Machine-learning estimates, not calculations

With surrogate r2SCAN, we obtain for diffusion of interstitial vanadium in rutile TiO$_2$ in P4$_2$/mnm (+2 charge state) a migration barrier of 1.46 eV.
With ML-estimated hybrid DFT (HSE06), we obtain for I on As's site next to interstitial vanadium (V, which isn't a vacancy) in CuAu-I ordered InGaAs2 in P-4m2 (an ordered alloy) (remark: shallow levels aren't counted) a (+3/+2) level relative to the valence band maximum of 0.37 eV.
With ML-r2SCAN, we obtain for S migration by the interstitial mechanism in GaSb in F-43m (zinc-blende, charge -2) an energy barrier for diffusion (excluding formation) of 1.2 eV.
With ML-estimated DFT-HSE06, we obtain for interstitial F next to interstitial vanadium (V, which isn't a vacancy) in θ-Al2O3 in C2/m a complex binding energy (isolated defects minus complex) for F_{i}′ + vanadium_{i}•• ⇌ (F_{i}–vanadium_{i})• of 1.53 eV.
With estimated HSE06, we obtain for F occupying one N site adjacent to Hf occupying one Si site in sinoite (Si2N2O) (remark: shallow levels aren't counted) a location of ε(+2/0) above the valence band edge of 2.79 eV.
Calculations on Si substituting for Hf next to an extra, interstitial Li atom in monoclinic HfO2 with estimated HSE06 (remark: shallow levels aren't counted) yield an energy of the 0/-1 transition below the conduction band bottom of 1.06 eV.
Calculations on an extra, interstitial sodium atom beside substitutional sulfur on the silicon sublattice in silicon with surrogate HSE06 yield a binding energy (positive if they attract) (between neutral defects) of 0.78 eV.
With ML-predicted r2SCAN, we obtain for As_O bound to a nearest-neighbour O vacancy with charge +1 in LiTaO3 (rhombohedral) an energy barrier for diffusion (excluding formation) of 2.55 eV.
With surrogate HSE06, we obtain for the Si_Ga substitutional defect in the first coordination shell of interstitial Cl in monoclinic Ga2O3 a complex binding energy with E_F at the conduction band's bottom of 0.52 eV.
With ML-predicted HSE06, we obtain for the Al_Zn-Ti_Zn pair in wurtzite ZnO in P63mc a binding energy (positive if they attract) (Al_Zn(+1) + Ti_Zn(+2) → Al_Zn–Ti_Zn(+3)) of -0.92 eV.
Calculations on the V_In-N_i pair in zinc-blende InP in F-43m with ML-estimated HSE06 yield a binding energy of the pair in charge state -1 of 1.91 eV.
With ML-estimated HSE06, we obtain for one P atom in place of a host Si atom and Ga at a site normally held by C on neighbouring sites in 4H-SiC in P63mc (remark: shallow levels aren't counted) a ε(+2/+1) measured down from the conduction band edge of 3.05 eV.
With ML-predicted HSE06, we obtain for substitutional I on the O site and a single Cr interstitial side by side in rhombohedral LaAlO3 (remark: shallow levels aren't counted) a transition level above valence band (+3/+2) of 2.52 eV.
Calculations on a complex of N on the O sublattice and Be occupying one Hf site at nearest-neighbour separation in HfZrO4 in Pc (an ordered alloy) with surrogate HSE06 yield an energy released by the reaction Be_Hf(-2) + N_O(+1) → Be_Hf–N_O(-1) of 1.23 eV.
Calculations on a vacant zinc site beside indium substituting for zinc in zinc-blende ZnTe with surrogate HSE06 yield a binding energy of the neutral pair of 2.43 eV.
Calculations on the Al_Zr-Li_i complex in zircon-type ZrSiO4 with ML-predicted HSE06 (remark: shallow levels aren't counted) yield a transition level above valence band (0/-2) of 6.29 eV.